Machine-learning estimates, not calculations

Calculations on P4/nmm LiOH(001) on R-3m RbErO2(0001) with ML-r²SCAN+rVV10 yield an interfacial work of separation of 0.16 J/m².
Calculations on tetragonal Hf5Te4(110) deposited on hexagonal Ho(10-10) with ML-r²SCAN+rVV10 yield an interfacial work of separation of 1.75 J/m².
With ML-r²SCAN+rVV10, we obtain for rhombohedral NaYS2(10-14) deposited on orthorhombic Ag2SO4(011) an interfacial work of separation of 1.05 J/m².
With ML-r²SCAN+rVV10, we obtain for cubic TaN(100) deposited on hexagonal CrSi2(10-10) (remark: this method failed a lab check: work of separation) an interfacial work of separation of 3.17 J/m².
With ML-r²SCAN+rVV10, we obtain for Na(110) on top of C40-type VSi2(0001) (remark: this method has passed no lab check, and failed one on pairs that react) an interfacial work of separation of 1.07 J/m².
Calculations on hexagonal NiSb(10-10) deposited on tetragonal TaAs(103) with ML-r²SCAN+rVV10 yield an interfacial work of separation of 1.23 J/m².
With ML-r²SCAN+rVV10, we obtain for Fm-3m LaBi(100) on P6/mmm TiB2(10-12) an interfacial work of separation of 1.88 J/m².
Calculations on cubic NbC(100) deposited on fcc Rh(110) with ML-r²SCAN+rVV10 yield an interfacial work of separation of 3.54 J/m².
With ML-r²SCAN+rVV10, we obtain for Bi(0001) on V-ended V3Si(001) (A15 structure) (remark: this method has passed no lab check, and failed one on pairs that react) an interfacial work of separation of 1.78 J/m².
With ML-r²SCAN+rVV10, we obtain for hexagonal TaSi2(0001) deposited on trigonal Ge2Sb2Te5(0001) (remark: this method failed a lab check: work of separation) an interfacial work of separation of 1.02 J/m².
With ML-r²SCAN+rVV10, we obtain for rock-salt KH(100) deposited on hexagonal Al5C3N(0001) an interfacial work of separation of 0.49 J/m².
Calculations on cubic ZrMo2(110) deposited on cubic ZrB12(110) with ML-r²SCAN+rVV10 yield an interfacial work of separation of 6.21 J/m².
Calculations on R-3m HgIn(10-14) on I-4 Ni3P(100) with ML-r²SCAN+rVV10 yield an interfacial work of separation of 2.21 J/m².
Calculations on Fm-3m DyH2(110) on I4/mmm ZrH2(101) with ML-r²SCAN+rVV10 yield an interfacial work of separation of 1.53 J/m².
With ML-r²SCAN+rVV10, we obtain for tetragonal MoSi2(001) deposited on orthorhombic BaAg2(011) an interfacial work of separation of 1.75 J/m².
Calculations on cubic NbO(100) deposited on cubic ZrIr3(100) with ML-r²SCAN+rVV10 yield an interfacial work of separation of 5.5 J/m².
With ML-r²SCAN+rVV10, we obtain for cubic FeCo(110) deposited on tetragonal W2B(211) an interfacial work of separation of 5.39 J/m².
With ML-r²SCAN+rVV10, we obtain for hexagonal VB2(10-12) deposited on hexagonal Hf(10-10) an interfacial work of separation of 5.23 J/m².
With ML-r²SCAN+rVV10, we obtain for hexagonal PdTe(0001) deposited on cubic SrS(100) (remark: this method failed a lab check: work of separation) an interfacial work of separation of 1.01 J/m².
With ML-r²SCAN+rVV10, we obtain for hexagonal TiB2(0001) deposited on L12 VRh3(111) an interfacial work of separation of 5.76 J/m².
Calculations on Fm-3m CoSi2(110) on Fd-3m YPt2(111) with ML-r²SCAN+rVV10 yield an interfacial work of separation of 3.43 J/m².
Calculations on orthorhombic ZnSiN2(100) deposited on enargite Cu3AsS4(110) with ML-r²SCAN+rVV10 yield an interfacial work of separation of 1.02 J/m².
With ML-r²SCAN+rVV10, we obtain for P63/mmc Sr(10-11) on R3m KNO3(11-20) (remark: this method failed a lab check: work of separation) an interfacial work of separation of 1.2 J/m².
With ML-r²SCAN+rVV10, we obtain for rhombohedral LiPb(10-11) deposited on D03 LaMg3(100) an interfacial work of separation of 1.6 J/m².